Predictions of a model fitted to DFT (not first-principles results).

CeAl13Ga2Fe in P-4 was studied in ML-r2SCAN, where its wavelength (dip in reflectance) equals 512 nm.

Within ML-r2SCAN, orthorhombic Al2NaSi in Pnma, orthorhombic is found to have a wavelength (dip in reflectance) of 602 nm.

Ti5VCo4 in R-3m was studied in ML-r2SCAN, where its wavelength (dip in reflectance) equals 576 nm.

Within ML-r2SCAN+rVV10, La4Hf2N3 in Pnma is found to have a wavelength (dip in reflectance) of 437 nm.